Surrogate-model predictions

{"compound": "3C-silicon carbide", "space_group": "F4̄3m", "system": "diffusion of Si-site Ta via Si vacancies, -2 charge state", "method": "ML-r2SCAN", "migration barrier [eV]": 3.69}
{"compound": "GaAs", "space_group": "F-43m", "system": "Si migration by the vacancy mechanism, zinc-blende, on As's site, paired with a vacancy of As, charge 0", "method": "ML-predicted r2SCAN", "migration barrier [eV]": 2.56}